Estimated by a model fitted to DFT

R-3m RbSmO2(0001) on Fm-3m Cs2GeF6(111) was studied in ML-estimated r2SCAN+rVV10, where its work of separation equals 0.3 J/m².

Within ML-estimated r2SCAN+rVV10, F-43m BN(100) on Pm-3m SrZrO3(100) is found to have a work of separation of 2.9 J/m².

Fm-3m PbTe(100) on Pnma Ba3GeO(010) was studied in ML-estimated r2SCAN+rVV10, where its work of separation equals 0.7 J/m².

Within ML-estimated r2SCAN+rVV10, a film of hexagonal Nb5N6 (10-10) on antiperovskite Sr3BiN (100) (remark: this method failed a lab check: work of separation) is found to have a work of separation of 2.4 J/m².